Values estimated by a neural network for known or invented materials

ML-r²SCAN run on Rb2TlF3 in C2/m finished: effective mass of a hole (m*h) = 4.8 m0
ML-r2SCAN+rVV10 run on Ca2TeO5 in No. 8, at 300 K finished: κ_lat without phonon-isotope scattering = 4.9 W m-1 K-1
ML-r²SCAN run on YZr3N4 in C2/m, Y and Zr on each other's sites, charge: 0 finished: E_f (close antisite pair) = -0.18 eV
ML-r2SCAN+rVV10 run on Tl3ScS3 (0 1 0) surface in No. 11 finished: E_surf = 0.28 J m-2
ML-HSE06 + spin-orbit coupling run on In0.125Al0.125Ga0.75As0.375P0.625–Al0.8125Ga0.1875As0.9375P0.0625 heterointerface, pseudomorphic on GaAs(110) (remark: this method failed a lab check) finished: ΔEc (Al0.8125Ga0.1875As0.9375P0.0625 relative to In0.125Al0.125Ga0.75As0.375P0.625) = -0.05 eV
ML-BEEF-vdW, on RPBE's structures run on NaC4 (10-14) surface in No. 166 finished: CO adsorption energy (BEEF-vdW) = -0.57 eV
ML-r2SCAN with HSE06 band edges run on silicon(001)/dicobalt phosphide interface (remark: this method failed a lab check) finished: n-SBH = 0.53 eV
ML-r²SCAN run on Ca3Si2GeSb4N2 in No. 14 finished: electron band mass = 0.38 m0
ML-HSE06 + spin-orbit coupling run on In0.0625Al0.1875Ga0.75As–In0.5Al0.3125Ga0.1875P heterointerface, pseudomorphic on GaAs(001) (remark: this method failed a lab check) finished: ΔEv (In0.0625Al0.1875Ga0.75As relative to In0.5Al0.3125Ga0.1875P) = 0.58 eV
an ML model of the study of a defect (r2SCAN+rVV10, against HSE06's band edges) run on TiBS9O2F10 in No. 2, S_i (remark: further charges may be stable) finished: defect formation energy for a midgap Fermi level, minimized over the allowed atomic chemical potentials = 0.90 eV
ML-r2SCAN with HSE06 band edges run on Pt3Sn on ZnO(000-1) (remark: this method failed a lab check) finished: n-SBH = 0.23 eV
ML-r2SCAN+rVV10 with HSE06 band edges run on lanthanum indate (010)–cadmium(0001) interface finished: n-SBH = 1.60 eV
ML-r²SCAN run on Pd7InGe2 in No. 139 finished: compression modulus = 156 GPa
ML-r²SCAN run on PuZnAsSe in R-3m finished: predicted bandgap = 0.04 eV
ML-r2SCAN+rVV10 run on amorphous Al92Y8 oxide (remark: a learned potential made the glass) finished: mass density ρm = 3.37 g/cm³
ML-r2SCAN and r2SCAN+rVV10 run on MgSe in I-43m finished: clamped-ion dielectric permittivity ε(∞) = 4.03
ML-HSE06 + spin-orbit coupling run on indium arsenide–In0.5Al0.5As0.75Sb0.25 heterointerface, pseudomorphic on In0.5Al0.5As0.75Sb0.25(001) (remark: this method failed a lab check) finished: ΔEc (In0.5Al0.5As0.75Sb0.25 relative to InAs) = 0.72 eV
ML-HSE06 run on ZnPb4(PO4)6 in No. 148 finished: predicted bandgap = 3.08 eV
ML-r2SCAN+rVV10 run on magnesium oxide (100) on a Ti8Se3(20-1) substrate (remark: this method failed a lab check) finished: work of interfacial separation = 1.33 J m-2
ML-r2SCAN+rVV10 run on La2O3 in C2/m, (10-1) surface finished: E_surf = 1.03 J m-2
ML-r²SCAN run on a-Al-Si-Sc-O (cation ratio Al:Si:Sc = 44:41:15) (remark: a learned potential made the glass) finished: predicted bandgap energy with band tails included = 4.30 eV
ML-HSE06 run on K7NbAs4 in No. 31 finished: predicted bandgap = 1.78 eV
ML-r²SCAN run on Y5TiSr6 in No. 65 finished: elastic shear modulus = 13.2 GPa
ML-r²SCAN run on Rb2CaZn2Sn2H10 in No. 2 finished: elastic shear modulus = 7.6 GPa